# Neural-network predictions for possibly hypothetical materials

| crystal | symmetry | method | formation energy [eV/atom] |
|---|---|---|---|
| Zr₃CoRu₂ | P4/mmm | ML-r²SCAN | -0.6 |
| Ca₁₃Ir₂ | P1̄ | ML-r²SCAN | -0.2 |
| Na2LiLa3Tl6S9 | C2/c | ML-r2SCAN+rVV10 | -1.4 |
| HfHg₃CN₃ | Pm3̄m | ML-r²SCAN | 0.0 |